Predictions of a model fitted to DFT for known or invented materials (not calculations):

We ran ML-HSE on Sr7H12Cl2 in P-6 and found that its estimated band gap is 4.93 eV.
When La3As2P in Immm is calculated with ML-HSE, the estimated band gap is 0.00 eV.
We ran ML-DD-r²SCANH with spin-orbit coupling on Li2Se (lithium selenide) in Fm-3m and found that its estimated band gap is 4.81 eV.
We ran ML-HSE on Pa15CuS32 in I4 and found that its estimated band gap is 0.25 eV.
When YBe3In7N10 in Fddd is calculated with ML-GW (G0W0 from r²SCAN), the estimated band gap is 1.49 eV.
When BaY2TiO6 in P63/mcm is calculated with ML-HSE, the estimated band gap is 4.71 eV.
We ran ML-HSE on B13N2 in R-3m and found that its estimated band gap is 0.00 eV.
When PaHfSiO6 in P-31c is calculated with ML-HSE, the estimated band gap is 2.72 eV.
When CaIn6Cu2O12 in P21/c is calculated with ML-DD-r²SCANH with spin-orbit coupling, the estimated band gap is 3.33 eV.
When MgZnSe2 in P3m1 is calculated with ML-HSE, the estimated band gap is 2.68 eV.
We ran ML-HSE on BaSrLaAlO5 in Ima2 and found that its estimated band gap is 4.98 eV.
When Na6FrBr8 in Fm-3m is calculated with ML-HSE, the estimated band gap is 0.06 eV.
When CsLiTiO3 in Cmcm is calculated with ML-HSE, the estimated band gap is 5.06 eV.
We ran ML-HSE on Cu2MgSiTe4 in Pna21 and found that its estimated band gap is 1.70 eV.
We ran an ML model of an optimally tuned hybrid with spin-orbit coupling on GeSeCl2 in Pna21 and found that its estimated band gap is 5.08 eV.
When Sr7V13Rh14Se28S16 in Cc is calculated with ML-HSE, the estimated band gap is 0.74 eV.